## RhIn3O6 in R3
ML-r²SCAN+U results
bulk modulus B_0: 189 GPa